Properties predicted by machine learning for possibly hypothetical materials (not calculations):

| Compound | Space group | Method | Debye temperature [K] |
|---|---|---|---|
| Zr2Sc3Ta2 | Pc, no. 7 | ML-DFT-r2SCAN | 272 |
| Fe2HfGe | Fm-3m, no. 225 | ML-DFT-r2SCAN | 460 |
| ordered BaCu2Si13.5Sn1.5 | I4/mmm, no. 139 | ML-DFT-r2SCAN | 470 |
| SrIn2Ge2 | P-3m1, no. 164 | ML-DFT-r2SCAN | 248 |
| Y4RuIn3 | Im-3m, no. 229 | ML-DFT-r2SCAN | 245 |
| Co2SrTeSe6 | C2/c, no. 15 | ML-r2SCAN+U | 195 |
| KSc2CuS4 | Cmcm, no. 63 | ML-DFT-r2SCAN | 417 |
| Y3Ag4Ir8C6 | Pbam, no. 55 | ML-DFT-r2SCAN | 341 |
| CaInAs | I4/mmm, no. 139 | ML-r2SCAN+rVV10 | 279 |
| MgCo2Cu2SbO8 | R3, no. 146 | ML-r2SCAN+U | 530 |
| Zr2TiCr2Si3Rh | C2/m | ML-DFT-r2SCAN | 523 |
| V4FePd3 | Pmmm, no. 47 | ML-DFT-r2SCAN | 398 |